ML estimates for possibly hypothetical materials:

formula  theory  remark  threshold shift [V]
amorphous SiO₂/HfO₂ with a mixed-oxide dipole layer (75% Mo, 25% Ba)  ML-r²SCAN  a learned potential made the glass; this method failed a lab check; the HfO2 is largely crystalline  -0.67